{"formula": "monolayer WSe2 in contact with RuO2(110)", "xc": "ML-r2SCAN+rVV10 with HSE06 band edges", "remark": "this method failed a lab check", "electron Schottky barrier [eV]": 1.63}
{"formula": "Ir(111)/MoC(10−10) interface", "xc": "ML-r2SCAN+rVV10", "remark": "this method failed a lab check", "work of interfacial separation per unit area [J/m2]": 5.09}
{"formula": "MgRh on an AlGaN2(000-1) substrate", "xc": "ML-r2SCAN with HSE06 band edges", "remark": "this method failed a lab check", "electron Schottky barrier [eV]": 2.38}
{"formula": "LaPd5 on a ZnO(0001) substrate", "xc": "ML-r2SCAN with HSE06 band edges", "remark": "this method failed a lab check", "electron Schottky barrier [eV]": -0.60}
{"formula": "chalcopyrite-type CuPN2(100) on cubic CdSe(110), coincidence cell 2", "xc": "ML-r2SCAN+rVV10", "remark": "this method failed a lab check", "interface separation energy [J/m2]": 0.90}
{"formula": "MnAl4Be2Ga", "sg": "P4/mmm", "xc": "ML-DFT (r2SCAN)", "incompressibility [GPa]": 96}
{"formula": "NaCuS2", "sg": "Cmcm", "case": "(010) surface", "xc": "ML-r2SCAN+rVV10", "surface energy γ [J/m2]": 0.32}
{"formula": "Hf2N2S", "sg": "Immm", "xc": "ML-hybrid DFT (HSE06)", "electronic part of the relative permittivity (εel)": 6.61}
{"formula": "CuGeSiO5", "sg": "R3m", "case": "at 300 kelvin", "xc": "ML-r2SCAN+U", "lattice thermal conductivity κ_pure of isotopically pure material [W/m-K]": 6.4}
{"formula": "Tm2MgZnGa2", "sg": "P-62m", "xc": "ML-DFT (r2SCAN)", "incompressibility [GPa]": 76}
{"formula": "NaTl3Zn4Se8", "sg": "Cmc21", "case": "Tl and Zn on each other's sites, charge: 0", "xc": "ML-DFT (r2SCAN)", "swap energy ΔE_swap for two nearby atoms [eV]": 0.51}
{"formula": "Ba6Cu29Os3O32", "sg": "I4/mmm", "xc": "ML-r2SCAN+U", "free-carrier plasma frequency [eV]": 0.74}
{"formula": "PtGaSe", "sg": "Pca21", "case": "platinum diffusion via vacancies, path: the easiest", "xc": "ML-r2SCAN+rVV10 on a learned potential's paths", "activation barrier for hopping [eV]": 2.02}
{"formula": "LaRh5", "sg": "P6/mmm", "case": "(20-21) face", "xc": "ML-DFT (r2SCAN)", "vacuum work function [eV]": 3.94}
{"formula": "LaNiSi3", "sg": "I4mm", "case": "(101) face", "xc": "ML-r2SCAN+rVV10", "vacuum work function [eV]": 3.01}
{"formula": "junction between In0.3125Al0.6875N and GaN, pseudomorphic on HgO(0001)", "xc": "ML-HSE06 + spin-orbit coupling", "remark": "this method failed a lab check", "CBO (GaN relative to In0.3125Al0.6875N) [eV]": -0.01}
{"formula": "AlVO4", "sg": "P2/c", "xc": "ML-r2SCAN, quasi-harmonic to first order", "r2SCAN-calculated average linear thermal expansivity at T = 300 K [ppm/°C]": 8.1}
{"formula": "GdVBi2As2O12", "sg": "P-1", "case": "Fe on Gd's site", "xc": "ML-hybrid DFT (HSE06)", "remark": "further charges may be stable", "E(1+/0) - E_VBM [eV]": 0.08}
{"formula": "KCrV2O7", "sg": "P2/c", "case": "at 300 K", "xc": "ML-r2SCAN+U", "lattice thermal conductivity κ_pure of isotopically pure material [W/m-K]": 3.7}
{"formula": "In(101)/Ti-terminated PbTiO3(100) interface", "xc": "ML-r2SCAN+rVV10 with HSE06 band edges", "electron Schottky barrier [eV]": 0.61}
{"formula": "R-3m SnSb2Te4(0001) on I222 Ag2BaSnS4(001)", "xc": "ML-r2SCAN+rVV10 with HSE06 band edges", "VBO (SnSb2Te4 relative to Ag2BaSnS4) [eV]": 0.34}
{"formula": "C22H28N4Se6", "sg": "Pmmn", "xc": "ML-r2SCAN+rVV10", "predicted energy gap [eV]": 1.96}
{"formula": "Ca2Pd4Si3", "sg": "R-3m", "xc": "ML-hybrid DFT (HSE06)", "predicted energy gap [eV]": 0.00}
{"formula": "VH2 on an InAlAs2(001) substrate", "xc": "ML-DFT (r2SCAN)", "interfacial energy γ [J/m2]": 1.16}